Surrogate-model predictions

The Cl-Mg pair (Clᵢ–Mg_{Al}) in rhombohedral LaAlO₃ (space group R3̄c) was studied in estimated DFT-HSE06, where its binding energy for Mg_{Al}[+1] + Clᵢ[+2] ⇌ (Mg_{Al}–Clᵢ)[+3] (energy cost of separating the pair) equals 0.71 eV.
Within surrogate DFT-r2SCAN, Sb migration by the vacancy mechanism in Ge (space group Fd-3m) (diamond-cubic, on Ge's site, paired with a vacancy of Ge, charge +1) is found to have a migration barrier of 0.91 eV.
Vacancy-mediated Cl diffusion on the O sublattice in hexagonal La₂O₃ (+3 charge state) was studied in ML-estimated DFT-HSE06, where its migration barrier equals 0.8 eV.
Te on Si's site next to interstitial Li in diamond cubic Si (space group Fd-3m) was studied in ML-DFT-HSE06, where its binding energy for EF at the VBM (energy cost of separating the pair) equals -0.74 eV.
Vacancy-mediated H diffusion on the Si sublattice in 4H-SiC (-1 charge state) was studied in ML-predicted DFT-HSE06, where its migration barrier equals 4.84 eV.
Within ML-predicted DFT-HSE06, the Mo-Ca pair (Mo_{Zr}–Ca_{Zr}) in monoclinic ZrO₂ is found to have a binding energy for neutral pair from neutral constituents (energy cost of separating the pair) of 4.5 eV.
Ruᵢ diffusion in monoclinic HfO₂ (+1 charge state) was studied in ML-predicted DFT-r2SCAN, where its migration barrier equals 3.11 eV.
The S-Mo pair (S_{N}–Mo_{B}) in h-BN (space group P6₃/mmc) was studied in ML-predicted DFT-HSE06 (remark: shallow levels aren't counted), where its charge-state transition level (+1/0) referenced to the VBM equals 3.13 eV.